Properties predicted by machine learning for possibly hypothetical materials (not calculations)

When a-SiO2/a-HfO2 (oxide layer: 75% Mo + 25% Mg) is calculated with ML-r2SCAN meta-GGA (remark: a learned potential made the glass; this method failed a lab check; the HfO2 is largely crystalline), the change in threshold voltage is -0.246 V. When a-SiO2/a-HfO2 (oxide layer: 75% La + 25% Mo) is calculated with ML-r2SCAN meta-GGA (remark: a learned potential made the glass; this method failed a lab check; the HfO2 is largely crystalline), the change in threshold voltage is -0.517 V. When an amorphous SiO2/HfO2 stack with an oxide layer whose cations are 50% tin and 50% scandium at a combined areal density of 3.6×10¹⁴ cm⁻² is calculated with ML-r2SCAN meta-GGA (remark: a learned potential made the glass; this method failed a lab check; the HfO2 is largely crystalline), the change in threshold voltage is -0.101 V. We ran ML-r2SCAN meta-GGA on amorphous SiO2/HfO2 with an oxide layer of 50% Ba and 50% Zr (remark: a learned potential made the glass; this method failed a lab check; the HfO2 is largely crystalline) and found that its change in threshold voltage is -0.860 V.